Approximate values from a learned model (not calculations):

BaCaFeN$_2$ [C2/m, no. 12], (100) surface
functional: ML-r2SCAN meta-GGA
ionization potential (IP): 1.7 eV

YPb2 on 6H-SiC(000-1)
functional: ML-r2SCAN meta-GGA
γ$_{int}$: 1.4 J m-2

BaGe$_4$Pt$_8$O [Pmc2$_1$, no. 26]
functional: ML-r2SCAN meta-GGA
modulus of rigidity (G): 43 GPa

LiNbO$_3$ [R3c, no. 161], substitutional La on the Li site, optimal growth conditions for forming the defect
functional: ML-r2SCAN with HSE06 band edges
remark: further charges may be stable
ΔH$_f$ (E$_F$ = E$_{VBM}$ + E$_g$/2): -1.6 eV

AgCd$_2$AlSe$_4$ [Pm, no. 6]
functional: ML-HSE06 hybrid DFT
predicted energy band gap: 0.9 eV

Ca2Al2O5 [Pbca], (111) surface
functional: ML-r2SCAN meta-GGA
ionization potential (IP): 5.2 eV

KSr$_3$Ir$_6$O$_{19}$ [R3, no. 146]
functional: ML-HSE06 hybrid DFT
predicted energy band gap: 0.4 eV

a-Al$_2$O$_3$ with a VHf overlayer
functional: ML-r2SCAN meta-GGA
remark: a learned potential made the glass
ideal work of separation with unrelaxed surfaces: 3.8 J m-2

LiZnCrF6 [P-31c]
functional: ML-r2SCAN+U
predicted energy band gap: 4.0 eV

Ga$_2$Al$_3$ [Fdd2, no. 43]
functional: ML-r2SCAN meta-GGA
ρ(300 K): 8 μΩ cm

Ia-3 Dy2O3(110) on Pnma YF3(010), fit 2
functional: ML-r2SCAN+rVV10 with HSE06 band edges
remark: 4f levels left out
valence-band edge of Dy$_2$O$_3$ above that of YF$_3$: 3.4 eV

I4/mcm Ta$_2$Ni(211)/C2/m SrBi$_2$O$_4$(100)
functional: ML-r2SCAN+rVV10
remark: this method failed a lab check
interface separation energy: 1.9 J m-2